Approximate values: calculated results with some random noise added.

For Pb in place of Ge or Si at the interface of Si0.75Ge0.25 on Si(110) (1.19×10¹⁴ per cm²) (remark: the alloy is an ordered stand-in), we find the approximate HSE06 interfacial segregation energy relative to bulk Si0.75Ge0.25 to be about -0.04 eV.
When Sn in place of Ge or Si at the interface of Ge on Si(110) (1.59×10¹⁴ per cm²) is treated with approximate r2SCAN, the solute segregation energy ΔE_seg referenced to a bulk-like site in Ge is about 0.0 eV.
For the solute segregation energy ΔE_seg referenced to a bulk-like site in Si of the F interstitial at the interface between the Si layer and the underlying Si0.75Ge0.25(001) (impurity sheet density 0.83×10¹⁴ cm⁻²) (remark: the alloy is an ordered stand-in), approximate r2SCAN yields -0.06 eV.
[approximate r2SCAN] The interfacial segregation energy relative to bulk AlAs for substitutional C on the As site at the AlAs/GaAs(001) interface (impurity sheet density 1.56×10¹⁴ cm⁻²) is -0.2 eV.
